Machine-learning estimates, not calculations

According to estimated HSE06, the Mn<sub>Al</sub>-O<sub>i</sub> complex in alpha-Al<sub>2</sub>O<sub>3</sub> (space group R-3c) (remark: shallow levels aren't counted) has a (1+/0) donor level above the valence band of 2.03 eV. At the surrogate HSE06 level, interstitial Be next to interstitial Li in wurtzite GaN (space group P63mc) (remark: shallow levels aren't counted) shows a (3+/1+) transition level above the valence band of 2.88 eV. According to surrogate HSE06, the Fe<sub>Si</sub>-Sc<sub>Si</sub> complex in alpha-quartz SiO<sub>2</sub> (remark: shallow levels aren't counted) has a (1−/2−) double acceptor level above the valence band of 3.68 eV. At the estimated HSE06 level, the complex formed by tantalum on the hafnium site and the vanadium interstitial in monoclinic HfO<sub>2</sub> (remark: shallow levels aren't counted) shows a (1−/2−) double acceptor level above the valence band of 5.38 eV.